Estimates, from a fitted model

For each compound: ML-estimated bandgap [eV]; ML-estimated thermal conductivity [W m⁻¹ K⁻¹]; ML-estimated electronic dielectric constant; ML-estimated average volume per atom [Å³ per atom]; ML-estimated bulk modulus [gigapascals]
Sn$_{0.997}$Se$_{0.9}$Te$_{0.1}$: 0.68 0.89 21.7 28 37
sodium manganese copper oxide NaMn$_{2}$Cu$_{3}$O$_{6}$: 1.09 3.11 6.9 10.9 100
KCu$_{2}$BBr$_{2}$O$_{3}$: 2.86 2.24 3.20 19.2 27
intermetallic Be$_{3}$Bi$_{2}$: 0.22 7.1 16.8 18.7 60
Ca$_{0.0294}$LaZn$_{0.0006}$CoO$_{2}$: 1.24 3.02 6.1 13.6 120
lithium zinc gallium oxide LiZn$_{2}$Ga$_{5}$O$_{10}$: 4.17 6.4 3.45 10.7 160
NaLa3GeS7: 2.86 1.02 5.8 23 59
Br0.45Cl2.55H6N2Sc (P-1): 4.44 1.71 2.82 14.1 15
strontium cadmium tin selenide SrCdSnSe$_{4}$: 2.08 0.72 6.1 29 32
rubidium potassium palladium bromide Rb$_{0.8}$K$_{1.2}$PdBr$_{4}$: 1.73 0.92 2.95 35 12
Cs$_{2}$Zn(GeSe$_{3}$)$_{2}$ (Cc): 2.21 0.59 4.89 31 17
magnesium zinc sulfide MgZn$_{7}$S$_{8}$: 3.71 6.0 4.95 20 75
Ti$_{3}$ZnCuNiO$_{9}$ (R$\bar{3}$): 2.18 2.43 5.1 10.2 180
As$_{0.7}$Sb$_{0.3}$P: 0.46 4.12 16.6 22 37
In$_{2}$HgS$_{3.88}$Te$_{0.12}$: 1.71 1.43 7.2 23 68
In$_{2}$MnSe$_{2}$S$_{2}$: 2.07 2.47 6.1 26 40
Cs2NbCuO4: 3.14 0.97 3.17 22 34
EuCsPSe4: 1.96 0.83 4.90 32 18
RbBiSe1.6O0.4: 1.03 0.452 7.6 30 28
Na$_{0.5}$GePb$_{1.75}$S$_{3.95}$Se$_{0.05}$: 2.04 0.58 7.4 25 32
CsDyTe2: 2.31 1.18 6.0 39 29
Hg3AsS3.5Se0.5Br: 2.30 0.393 6.9 25 30
lead molybdenum tungsten oxide PbMo$_{0.5}$W$_{0.5}$O$_{4}$: 3.61 1.44 4.80 14.9 65
CeCd$_{3}$As$_{2.4}$P$_{0.6}$ (P6$_{3}$/mmc): 0.47 1.68 14.1 24 59
Rh$_{2}$Ge$_{3}$Se$_{3}$: 0.70 9.5 17.9 19.2 120
Li$_{2}$TiSO$_{6}$: 3.80 2.92 3.22 10.8 63
potassium cadmium indium telluride KCd$_{4}$In$_{5}$Te$_{12}$: 1.33 0.76 7.7 35 23
intermetallic TiNiPb (F$\bar{4}$3m): 0.34 6.2 24.3 18.1 120
indium copper silver sulfide In$_{5}$Cu$_{0.7}$Ag$_{0.3}$S$_{8}$: 1.41 2.61 6.6 23 66
K$_{3}$Ag$_{3}$Mo$_{2}$O$_{6}$F$_{6}$: 3.42 0.82 2.97 15.6 41
Ca2H3Br (P-3m1): 3.29 3.59 4.30 15.5 40
Cd$_{0.9352}$Bi$_{0.0662}$Sb$_{0.002}$Se$_{0.9966}$: 1.70 2.28 6.6 28 51